Machine-learning estimates, not calculations

Formula	Symmetry	System	Functional	Remark	Position of the -1/-3 level above the VBM [eV]
HfO2	Pca21	Lu_Hf-Mg_Hf pair	ML-predicted HSE06	shallow levels aren't counted	1.57